Sr2SnC3 (space group C2/m) was studied in ML-r2SCAN, where its room-temperature resistivity equals 35.6 μΩ·cm.
Within ML-r2SCAN, W₂Fe₂Ga₆V₃Ho₂ (space group Pm-3m) is found to have a room-temperature resistivity of 79 μΩ·cm.
Within ML-r2SCAN, Nb2IrS2 (space group P-3m1) is found to have a room-temperature resistivity of 94 μΩ·cm.
Within ML-PBEsol, AgCo₄AlB₄ (space group Cmmm) is found to have a room-temperature resistivity of 24.2 μΩ·cm.